# Estimates from a network trained on simulations for possibly hypothetical materials

With ML-r²SCAN, we obtain for Ta₅Cr₂C₅ (I4/mmm) a shear elastic modulus of 183 GPa.